Surrogate-model predictions (not simulated directly):

According to ML-DFT-HSE06, BaCa2Po3 [Immm] has an estimated minimum direct band gap of 2.27 eV.

At the ML-r2SCAN+rVV10 level, PSe [P21/c, monoclinic] shows an estimated minimum direct band gap of 2.35 eV.

According to ML-DFT-HSE06, Sc3MgF9 [C2221, orthorhombic] has an estimated minimum direct band gap of 1.46 eV.

At the ML-DFT-HSE06 level, SrLiKPO4 [P1, triclinic] shows an estimated minimum direct band gap of 4.97 eV.

According to ML-DFT-HSE06, RuFr3F8 [I4/mmm, tetragonal] has an estimated minimum direct band gap of 3.17 eV.

According to ML-r2SCAN+rVV10, TaSnK5P4 [Cc, monoclinic] has an estimated minimum direct band gap of 1.60 eV.

According to ML-DFT-HSE06, AlAsS4 [Pbcn] has an estimated minimum direct band gap of 2.57 eV.

At the ML-r2SCAN+rVV10 level, SbCl2F5 [P-1, triclinic] shows an estimated minimum direct band gap of 2.05 eV.

According to ML-r2SCAN+U, CsYCu2F8 [I422] has an estimated minimum direct band gap of 3.34 eV.

According to ML-r2SCAN+rVV10, In5GaS6 [P-4, tetragonal] has an estimated minimum direct band gap of 1.46 eV.

According to ML-DFT-r2SCAN, Sr3Zn6Si4WO20 [C2/m, monoclinic] has an estimated minimum direct band gap of 3.46 eV.

According to ML-DFT-HSE06, PaLuBa2O6 [P21/c, monoclinic] has an estimated minimum direct band gap of 5.23 eV.

According to ML-r2SCAN+rVV10, NaLiPb2Br6 [R3] has an estimated minimum direct band gap of 3.70 eV.

At the ML-DFT-HSE06 level, Tl2K3Br5 [C2/m, monoclinic] shows an estimated minimum direct band gap of 4.23 eV.

According to ML-r2SCAN+rVV10, EuCs2Br4 [Pbam, orthorhombic] has an estimated minimum direct band gap of 1.03 eV.

At the ML-r2SCAN+rVV10 level, Ca2P2O7 [Cmcm] shows an estimated minimum direct band gap of 5.97 eV.

At the ML-DFT-HSE06 level, MgRu2Te5 [Pca21] shows an estimated minimum direct band gap of 1.06 eV.

At the ML-DFT-HSE06 level, GeRu2C3F24 [P1, triclinic] shows an estimated minimum direct band gap of 2.58 eV.

At the ML-GW (G0W0 from r2SCAN) level, BaTa2O6 [P42/mnm] shows an estimated minimum direct band gap of 4.62 eV.

At the ML-DFT-HSE06 level, Al2H21C4N9O6 [P-1, triclinic] shows an estimated minimum direct band gap of 6.52 eV.

According to ML-DFT-r2SCAN, Sr3P3N7 [P1, triclinic] has an estimated minimum direct band gap of 3.68 eV.

At the ML-r2SCAN+U level, Mn2Li2OF6 [P-1, triclinic] shows an estimated minimum direct band gap of 1.63 eV.

According to ML-r2SCAN+rVV10, PtRb2Br6 [P21/c, monoclinic] has an estimated minimum direct band gap of 1.65 eV.

At the ML-DFT-HSE06 level, SrVAsO6 [P-31c] shows an estimated minimum direct band gap of 3.19 eV.